Estimated by a model fitted to DFT

ML-r2SCAN+rVV10 run on Ag2SiS3(001) with a LaOBr(001) overlayer finished: separation work = 0.22 J m⁻²
ML-r2SCAN+rVV10 run on InSb(111)A with a HfB12(111) overlayer (remark: this method failed a lab check: work of separation) finished: separation work = 1.46 J m⁻²
ML-r2SCAN+rVV10 run on Ir4Si5(100) with a Nb2GaC(0001) overlayer finished: separation work = 4.06 J m⁻²
ML-r2SCAN+rVV10 run on CaS(100) with a cubic CdSe(100) overlayer finished: separation work = 0.46 J m⁻²